Predictions of a model fitted to DFT for possibly hypothetical materials (not calculations):

With ML-r2SCAN+rVV10, we obtain for the (11-1) face of BaSiS3 [C2/m] (from the bulk band edges) an ionization potential of 5.61 eV. With ML-DFT (r2SCAN), we obtain for Ti3Cu4 on N-terminated diamond(001) an interface energy of 1.22 J/m^2. Calculations on tetragonal ZnF2(100) contacted by A15 Cr3Si(111) with ML-r2SCAN+rVV10 with HSE06 band edges (remark: this method failed a lab check) yield an n-type Schottky barrier height of 1.36 eV. Calculations on the junction between PbTiO3 and KNbO3 on KTaO3(001) with an ML model of a dielectric-dependent hybrid + spin-orbit coupling (remark: this method failed a lab check) yield a ΔEv (PbTiO3 relative to KNbO3) of 0.98 eV. Calculations on EuMnSb2 [P4/nmm] with ML-DFT (PBEsol) yield a room-temperature resistivity of 43.0 uOhm cm. Calculations on CoSn2 on AlN(000-1) with ML-r2SCAN with HSE06 band edges (remark: this method failed a lab check) yield an n-type Schottky barrier height of 3.33 eV. Calculations on sulfur on the zinc site (SZn) in Zn2AlMgNa3S6 [C2/c] with ML-DD-RSH-CAM (remark: further charges may be stable) yield a (1−/0) charge transition level above the VBM of 2.34 eV. Calculations on Sb(0001) on GaPO4(01−12) with ML-r2SCAN+rVV10 with HSE06 band edges yield an n-type Schottky barrier height of 2.20 eV.